# Learned estimates of DFT results for possibly hypothetical materials

compound & symmetry & case & method & formation energy of a close antisite pair [eV] \\
\hline
Ba1 Cu2 Sc2 & P4/nmm & interchange of one Cu atom and one Sc atom, charge: 0 & ML-r2SCAN & 1.26 \\
Co1 Mo1 O6 Se1 & P2$_1$2$_1$2 & interchange of one Co atom and one Se atom, charge: 0 & ML-r2SCAN+U+rVV10 & 2.24 \\
O1 P1 Sr1 Y1 & R$\bar{3}$m & interchange of one Y atom and one Sr atom, charge: 0 & ML-r2SCAN & 0.90 \\
IrSn & Pm-3m & Sn and Ir on each other's sites, charge: 0 & ML-r2SCAN & 1.67 \\
Al1 Cu1 Ir1 Sr1 Y1 & R$\bar{3}$m & interchange of one Cu atom and one Al atom, charge: 0 & ML-r2SCAN & 0.68 \\
In9 Pd4 Tb11 & Cmmm & interchange of one Tb atom and one In atom, charge: 0 & ML-r2SCAN & 1.50 \\
LaSc2N3 & P1 & La and N on each other's sites, charge: 0 & ML-r2SCAN & 8.48 \\
Pt3 Zn1 & Imma & interchange of one Zn atom and one Pt atom, charge: 0 & ML-r2SCAN & 0.58 \\
Au3 Ca1 O12 Ti4 & Im$\bar{3}$ & interchange of one Ti atom and one Au atom, charge: 0 & ML-r2SCAN+U & 0.96 \\
Ba2 In1 Nb1 O15 Sb6 & Fm$\bar{3}$m & interchange of one In atom and one Nb atom, charge: 0 & ML-r2SCAN & 0.82 \\
Ag2 Si1 Te4 Zn1 & I$\bar{4}$2m & interchange of one Ag atom and one Zn atom, charge: 0 & ML-r2SCAN+rVV10 & 0.09 \\
Ga3 Rh2 & P$\bar{3}$m1 & interchange of one Ga atom and one Rh atom, charge: 0 & ML-r2SCAN & 1.82 \\
O12 Pr7 Y1 & I2$_1$2$_1$2$_1$ & interchange of one Pr atom and one Y atom, charge: 0 & ML-r2SCAN & -0.08 \\
Al2 Se4 Zn1 & C2/m & interchange of one Al atom and one Se atom, charge: 0 & ML-r2SCAN+rVV10 & 5.38 \\
C$_{16}$H$_{20}$FeLiN & P$\bar{1}$ & interchange of one N atom and one H atom, charge: 0 & ML-r2SCAN & 0.42 \\
Be2 Hg1 S6 Zn3 & R$\bar{3}$m & interchange of one Hg atom and one Be atom, charge: 0 & ML-r2SCAN & 0.08 \\
Fe6 Ga1 Ge1 & P1 & interchange of one Ga atom and one Ge atom, charge: 0 & ML-r2SCAN & -0.09 \\
Fe3 Nb5 & C2/m & interchange of one Fe atom and one Nb atom, charge: 0 & ML-r2SCAN & 0.37 \\
K2 N3 Re1 & Cmcm & interchange of one N atom and one K atom, charge: 0 & ML-r2SCAN & 4.98 \\
YPd2Zn4 & P42/mnm & Zn and Pd on each other's sites, charge: 0 & ML-r2SCAN & 0.65 \\
Au6 Sc1 Zr1 & Pmm2 & interchange of one Au atom and one Zr atom, charge: 0 & ML-r2SCAN & 1.45 \\
Ag1 Al1 Be1 Cd1 S4 & I$\bar{4}$ & interchange of one S atom and one Al atom, charge: 0 & ML-r2SCAN+rVV10 & 5.94 \\
W3 Zr4 & P6/mmm & interchange of one Zr atom and one W atom, charge: 0 & ML-r2SCAN & 0.66 \\
Al2 Ga1 P3 & Cc & interchange of one Al atom and one Ga atom, charge: 0 & ML-r2SCAN & 0.00 \\
BeCd2Ga2Se8 & I-42d & Cd and Be on each other's sites, charge: 0 & ML-r2SCAN+rVV10 & 0.12 \\
Sr2Te2OsO12 & P1 & Os and Sr on each other's sites, charge: 0 & ML-r2SCAN & 4.94 \\
Ag1 S2 Y1 & I$\bar{4}$2d & interchange of one Ag atom and one Y atom, charge: 0 & ML-r2SCAN & 1.20 \\
Mg5SSe4 & I-4m2 & S and Mg on each other's sites, charge: 0 & ML-r2SCAN & 6.55 \\
CuSbSe2 & Pnma & Cu and Se on each other's sites, charge: 0 & ML-r2SCAN+rVV10 & 2.45 \\
Bi1 Ga1 Te3 & Pcca & interchange of one Bi atom and one Ga atom, charge: 0 & ML-r2SCAN & 1.13 \\
Al17 Ba4 Ni6 Pt4 Y3 & C2 & interchange of one Ni atom and one Al atom, charge: 0 & ML-r2SCAN & 1.30 \\
Co1 Cu1 Sn1 Ti1 & F$\bar{4}$3m & interchange of one Ti atom and one Sn atom, charge: 0 & ML-r2SCAN & 1.40 \\